formula	theory	remark	barrier height for holes going from the first layer to the second layer [eV]
Al0.375Ga0.625N/InN on AlN(0001)	ML-HSE06 with spin–orbit coupling	this method failed a lab check	-1.2
In0.8125Ga0.1875P/MgS0.1875Se0.3125Te0.5 on In0.875Al0.125As(001)	ML-HSE06 with spin–orbit coupling	this method failed a lab check	0.6
Al0.0625Ga0.9375As0.8125Sb0.1875/InSb interface, (001) orientation, at the in-plane lattice constant of InP	ML-HSE06 with spin–orbit coupling	this method failed a lab check	-0.9
InAs/In0.1875Al0.8125As0.75Sb0.25 interface, (001) orientation, at the in-plane lattice constant of In0.125Al0.875As	ML-HSE06 with spin–orbit coupling	this method failed a lab check	0.3
In0.9375Al0.0625As0.875Sb0.125/InxGa1−xSb (x = 0.5) interface, (001) orientation, at the in-plane lattice constant of InAs0.5P0.5	ML-HSE06 with spin–orbit coupling	this method failed a lab check	-0.7
InAs/GaAs1−xSbx (x = 0.75) interface, (110) orientation, at the in-plane lattice constant of InAs	ML-HSE06 with spin–orbit coupling	this method failed a lab check	-0.5
Al0.375Ga0.625As0.875P0.125/Al0.25Ga0.75P on Al0.375Ga0.625P(001)	ML-HSE06 with spin–orbit coupling	this method failed a lab check	0.6
CdSe/In0.4375Al0.4375Ga0.125P interface, (001) orientation, at the in-plane lattice constant of ZnTe	ML-HSE06 with spin–orbit coupling	this method failed a lab check	-0.5
AlAs1−xSbx (x = 0.75)/InxGa1−xAs (x = 0.5) interface, (001) orientation, at the in-plane lattice constant of InP	ML-HSE06 with spin–orbit coupling	this method failed a lab check	0.2
GaAs1−xSbx (x = 0.5)/MgS1−xSex (x = 0.125) interface, (001) orientation, at the in-plane lattice constant of AlP0.625Sb0.375	ML-HSE06 with spin–orbit coupling	this method failed a lab check	2.5
In0.875Ga0.125As0.4375P0.5625/AlAs0.5625Sb0.4375 on GaAs(001)	ML-HSE06 with spin–orbit coupling	this method failed a lab check	-0.2
InxAl1−xSb (x = 0.4375)/InxGa1−xP (x = 0.9375) interface, (110) orientation, at the in-plane lattice constant of InP	ML-HSE06 with spin–orbit coupling	this method failed a lab check	1.2
ZnxCd1−xS (x = 0.625)/AlxGa1−xP (x = 0.125) interface, (001) orientation, at the in-plane lattice constant of GaP	ML-HSE06 with spin–orbit coupling	this method failed a lab check	-0.9
In0.5Al0.125Ga0.375As/InxGa1−xAs (x = 0.9375) interface, (001) orientation, at the in-plane lattice constant of AlAs0.25Sb0.75	ML-HSE06 with spin–orbit coupling	this method failed a lab check	0.0
In0.375Al0.625As0.375P0.625/AlAs1−xPx (x = 0.5) interface, (001) orientation, at the in-plane lattice constant of AlAs0.0625P0.9375	ML-HSE06 with spin–orbit coupling	this method failed a lab check	0.3
In0.625Ga0.375As0.0625P0.9375/InxGa1−xP (x = 0.75) interface, (110) orientation, at the in-plane lattice constant of GaAs0.875Sb0.125	ML-HSE06 with spin–orbit coupling	this method failed a lab check	0.0
Hg0.25Cd0.6875Mg0.0625Te/InxGa1−xSb (x = 0.875) interface, (001) orientation, at the in-plane lattice constant of In0.75Ga0.25Sb	ML-HSE06 with spin–orbit coupling	this method failed a lab check	-0.5
InxGa1−xAs (x = 0.625)/InxAl1−xAs (x = 0.625) interface, (001) orientation, at the in-plane lattice constant of AlAs0.25Sb0.75	ML-HSE06 with spin–orbit coupling	this method failed a lab check	0.2
In0.875Ga0.125As/In0.1875Al0.8125Sb on InAs(001)	ML-HSE06 with spin–orbit coupling	this method failed a lab check	-0.3
Ge0.9375Sn0.0625/Si0.5Ge0.5 on Si(001)	ML-HSE06 with spin–orbit coupling	this method failed a lab check	0.7
In0.4375Al0.5625As0.375Sb0.625/In0.125Al0.875As0.25Sb0.75 interface, (001) orientation, at the in-plane lattice constant of GaSb	ML-HSE06 with spin–orbit coupling	this method failed a lab check	0.1
InxAl1−xAs (x = 0.1875)/InxAl1−xAs (x = 0.6875) interface, (001) orientation, at the in-plane lattice constant of Al0.0625Ga0.9375As	ML-HSE06 with spin–orbit coupling	this method failed a lab check	-0.4
InxGa1−xAs (x = 0.875)/In0.4375Al0.5625As0.9375P0.0625 interface, (001) orientation, at the in-plane lattice constant of InP	ML-HSE06 with spin–orbit coupling	this method failed a lab check	0.4
In0.3125Al0.6875As0.375Sb0.625/MgS1−xSex (x = 0.1875) interface, (001) orientation, at the in-plane lattice constant of GaSb	ML-HSE06 with spin–orbit coupling	this method failed a lab check	2.2